Properties predicted by machine learning for known or invented materials (not simulated directly)

Calculations on Cd₂Mg₆Si₂Sb₃As₅ [C2, no. 5] (at 300 kelvin) with ML-r2SCAN yield a kL (no isotope scattering) of 2.64 W/(m·K). With ML-r2SCAN, we obtain for the (105) surface of Sr2PdSn8 [P4/mmm] a γ_surf of 0.48 J/m2. Calculations on VNi2 on InGaP2(110) with ML-r2SCAN with HSE06 band edges (remark: this method failed a lab check) yield an Ec − EF at the interface of 0.79 eV. With ML-r2SCAN, we obtain for the (110) surface of HfWOs2N6 [Amm2] a γ_surf of 1.71 J/m2. Calculations on Th₆K₇F₃₁ [R3, no. 146] with ML-r2SCAN (remark: without LO-TO splitting) yield a highest phonon wavenumber at q = 0 (without LO–TO splitting) of 494 cm^-1. With ML-r2SCAN, we obtain for AgNiSr₂P₂ [P6̄m2, no. 187] a formation energy per atom of -0.87 eV per atom. Calculations on amorphous SiO2/HfO2 with an oxide layer of 50% Dy and 50% Lu with ML-r2SCAN (remark: a learned potential made the glass; this method failed a lab check; the HfO2 is largely crystalline) yield a ΔVt of -0.309 V. Calculations on AgBSnS₄ [I4̄, no. 82] with ML-r2SCANh yield a predicted band gap of 2.62 eV.